These calculated values have been blurred a little, so none is exact.

When migration of the Sn_W–Vac_W pair in W (Im3̄m, bcc) is treated with approximate DFT (r2SCAN), the activation energy for diffusion (Ea) is about 5.39 eV.
The short answer is that the approximate DFT (r2SCAN) activation energy for diffusion (Ea) for migration of the Cr_Ir–Vac_Ir pair in Ir (Fm3̄m, fcc) is about 4.16 eV.
Estimated activation energy for diffusion (Ea) for migration of the Nb_Al–Vac_Al pair in Al (Fm3̄m, fcc) (approximate DFT (r2SCAN)): about 2.84 eV.
In approximate DFT (r2SCAN), the activation energy for diffusion (Ea) associated with migration of the Mg_Ti–Vac_Ti pair in Ti (P6₃/mmc, hcp) is about 2.7 eV.
Modelling migration of the Ag_Mo–Vac_Mo pair in Mo (Im3̄m, bcc) with approximate DFT (r2SCAN), one finds that the activation energy for diffusion (Ea) is 3.5 eV.
Approximate DFT (r2SCAN) activation energy for diffusion (Ea) for migration of the Si_Ag–Vac_Ag pair in Ag (Fm3̄m, fcc): about 1.1 eV.
We report the approximate DFT (r2SCAN) activation energy for diffusion (Ea) for migration of the Cu_W–Vac_W pair in W (Im3̄m, bcc) as 5.3 eV.
We report the approximate DFT (r2SCAN) activation energy for diffusion (Ea) for migration of the Pd_Nb–Vac_Nb pair in Nb (Im3̄m, bcc) as 3.68 eV.
